Estimates for ideal, clean interfaces

Formula	Theory	Remark	Work of separation [J/m²]
ZrGe2 (010) [Cmcm]/ScAuSn (110) [F-43m]	ML-predicted r²SCAN+rVV10	this method failed a lab check: work of separation	2.3
AlB2 (10-12) [P6/mmm]/Ni5Ge3 (100) [C2]	ML-predicted r²SCAN+rVV10	-	3.4